# ML estimates

formula, functional, remark, result
P-3m1 SnSe2(0001) on F-43m AlAs(110), ML-r2SCAN+rVV10 with HSE06 band edges, -, valence band offset ΔEv (positive if lower in AlAs) -0.34 eV
R-3m RbErS2(0001) on R3c Ag3AsSe3(11-20), ML-r2SCAN+rVV10 with HSE06 band edges, 4f levels left out, valence band offset ΔEv (positive if lower in Ag₃AsSe₃) 0.01 eV
trigonal CaO₂H₂(0001) on orthorhombic ZrO₂(210), ML-r2SCAN+rVV10 with HSE06 band edges, -, valence band offset ΔEv (positive if lower in ZrO₂) -0.87 eV
cubic Tl₂PtCl₆(100) on orthorhombic AlInN₂(100) [wurtzite (11-20)], ML-r2SCAN+rVV10 with HSE06 band edges, -, valence band offset ΔEv (positive if lower in AlInN₂) -1.28 eV